Estimates, from a fitted model

Columns: ML-estimated formation enthalpy [eV/atom]; ML-estimated volume per atom [Å³]; ML-estimated fusion temperature [K]; ML-estimated Debye temperature Θ_D [K]
ordered RhIn0.5Ga0.5 = -0.63, 14.89, 1632, 310
La3BiAs3P = -1.23, 26.9, 1539, 230
HgTe0.9S0.1 = -0.16, 32.5, 895, 140
K5Y3MnF18 = -3.63, 15.02, 1025, 330
Ho2SrNd8O16 = -3.71, 15.61, 2357, 390
Si2Pt = -0.44, 15.51, 1438, 360
Hf3Mo = -0.09, 20.5, 2007, 180
Tb2Nd2GeO8 (Pbcn, no. 60) = -3.46, 13.96, 2080, 410